Surrogate-model predictions for known or invented materials (not calculations).

[ML-r2SCAN shifted to the HSE06 gap] AmGdO3 in I4/mcm, no. 140: ideal solar cell efficiency η (thickness L = 0.5 μm, direct absorption) = 6.5 %
[ML-r2SCAN+rVV10 shifted to the HSE06 gap] C14H8I2N4 in P21/c: ideal solar cell efficiency η (thickness L = 0.5 μm, direct absorption) = 5.1 %
[ML-r2SCAN+rVV10 shifted to the HSE06 gap] C3H12Ag2Cl2N6S3 in P2/c, no. 13: ideal solar cell efficiency η (thickness L = 0.5 μm, direct absorption) = 0.0 %
[ML-r2SCAN+rVV10 shifted to the HSE06 gap] Fr6Cs9K10Pu5Cl45 in Cmmm, no. 65: ideal solar cell efficiency η (thickness L = 0.5 μm, direct absorption) = 4.9 %
[ML-r2SCAN+U shifted to the HSE06 gap] NiMnSi2O6 in P21/c, no. 14: ideal solar cell efficiency η (thickness L = 0.5 μm, direct absorption) = 0.1 %
[ML-r2SCAN+U+rVV10 shifted to the HSE06 gap] C2H18CoN2O12Te2 in P-1, no. 2: ideal solar cell efficiency η (thickness L = 0.5 μm, direct absorption) = 0.0 %
[ML-r2SCAN+U shifted to the HSE06 gap] Co6O5F7 in P1, no. 1: ideal solar cell efficiency η (thickness L = 0.5 μm, direct absorption) = 21.3 %
[ML-r2SCAN+U shifted to the HSE06 gap] MgRh2O4 in I41/amd, no. 141: ideal solar cell efficiency η (thickness L = 0.5 μm, direct absorption) = 3.2 %
[ML-r2SCAN+rVV10 shifted to the HSE06 gap] AgAuF7 in P42/mnm, no. 136: ideal solar cell efficiency η (thickness L = 0.5 μm, direct absorption) = 13.4 %
[ML-r2SCAN shifted to the HSE06 gap] Tl6V2Ga3F34 in F-43m, no. 216: ideal solar cell efficiency η (thickness L = 0.5 μm, direct absorption) = 5.6 %
[ML-r2SCAN shifted to the HSE06 gap] BiTiSbO6 in P-31c, no. 163: ideal solar cell efficiency η (thickness L = 0.5 μm, direct absorption) = 1.1 %
[ML-r2SCAN+rVV10 shifted to the HSE06 gap] YCuSnSe3 in Pnma, no. 62: ideal solar cell efficiency η (thickness L = 0.5 μm, direct absorption) = 17.5 %